Compound  Symmetry  Case  Method  Remark  Result
K2ZrAs2  Ibam  (010) surface  ML-r2SCAN  -  ionisation energy 2.85 eV
PbTiO3/Ba0.5Pb0.5Hf0.25Sn0.75O3 heterojunction, strained to SrTiO3 (001)  -  -  an ML model of a dielectric-dependent hybrid + spin-orbit coupling  this method failed a lab check  band offset VBM(PbTiO3) − VBM(Ba0.5Pb0.5Hf0.25Sn0.75O3) 0.90 eV